Surrogate-model predictions

[ML-predicted hybrid DFT (HSE06)] hexagonal GaN, nearest-neighbor Sb_Ga–Mnᵢ pair: pairing energy (positive means attraction) for Sb_Ga²⁺ + Mnᵢ²⁺ → (Sb_Ga-Mnᵢ)⁴⁺ = -1.86 eV
[estimated hybrid DFT (HSE06)] HfZrO4 [Pc], F on O's site next to Si on Hf's site, an ordered alloy: pairing energy (positive means attraction) for F_O¹⁺ + Si_Hf⁰ → (F_O-Si_Hf)¹⁺ = 0.54 eV
[ML-predicted hybrid DFT (HSE06)] alpha-Al₂O₃ [R3̄c], nearest-neighbor Al_O–Sr_Al pair: pairing energy (positive means attraction) for neutral defects = 5.12 eV
[estimated hybrid DFT (HSE06)] anatase TiO₂ [I4₁/amd], nearest-neighbor Cu_Ti–Lu_Ti pair: pairing energy (positive means attraction) for Cu_Ti⁰ + Lu_Ti⁰ → (Cu_Ti-Lu_Ti)⁰ = 0.74 eV
[estimated hybrid DFT (HSE06)] 3C-SiC [F-43m], Al on C's site next to Sc on Si's site: pairing energy (positive means attraction) for Al_C²⁺ + Sc_Si⁰ → (Al_C-Sc_Si)²⁺ = 1.76 eV
[ML-hybrid DFT (HSE06)] bixbyite In₂O₃ [Ia3̄], nearest-neighbor S_O–W_In pair: pairing energy (positive means attraction) for Fermi level at the host's own trapped hole's level = -4.16 eV
[surrogate hybrid DFT (HSE06)] InGaZnO₄ [P2/m], nearest-neighbor As_Ga–Li_In pair, ordered alloy: pairing energy (positive means attraction) for neutral defects = 5.03 eV
[ML-predicted hybrid DFT (HSE06)] zinc-blende GaAs [F-43m], S on As's site next to interstitial Na: pairing energy (positive means attraction) for S_As¹⁺ + Naᵢ¹⁺ → (S_As-Naᵢ)²⁺ = -0.42 eV